ML-RPBE gives a (01-12)-oriented surface of Pa4Y3CeGe8 [#166] an adsorption energy of S by RPBE of -1.92 eV. ML-RPBE predicts that the (100) surface of Zr6Pd16Be7 [Fm-3m] has an adsorption energy of H by RPBE of -0.65 eV. an ML model of the study of adsorption in HSE06+D4 (starting from r²SCAN's structures) predicts that a (011)-oriented surface of V2Te21P3Ir30 [#47] has an adsorption energy of CO by HSE06+D4 of -2.05 eV. ML-RPBE gives the (001) surface of Ir14ZrSn [Cmmm] an adsorption energy of O by RPBE of 0.69 eV. an ML model of the study of adsorption in HSE06 (starting from r²SCAN's structures) gives the (100) surface of Pr2VO4(SbO4) [P4/m] an adsorption energy of H by HSE06 of -0.66 eV. an ML model of the study of adsorption in HSE06 (starting from r²SCAN's structures) gives a (211)-oriented surface of ZrSbCo [#74] an adsorption energy of F by HSE06 of -2.13 eV. an ML model of the study of adsorption in HSE06 (starting from r²SCAN's structures) predicts that the (101) surface of ScPd2Al2 [C2/m] has an adsorption energy of CO by HSE06 of -1.25 eV. ML-RPBE gives a (001)-oriented surface of Al4SmC3N [#11] an adsorption energy of C by RPBE of 3.39 eV. ML-DFT (r2SCAN) gives the (20-1) surface of BaCeSe4 [C2/m] an adsorption energy of H by r2SCAN of -0.04 eV. ML-RPBE predicts that a (0001)-oriented surface of ZrMnO3 [#148] has an adsorption energy of C by RPBE of 4.69 eV. ML-RPBE predicts that a (10-11)-oriented surface of Pd6Mg2As3 [#189] has an adsorption energy of C by RPBE of 3.29 eV. ML-DFT (r2SCAN) gives a (211)-oriented surface of HfCeCN [#123] an adsorption energy of H by r2SCAN of -0.72 eV.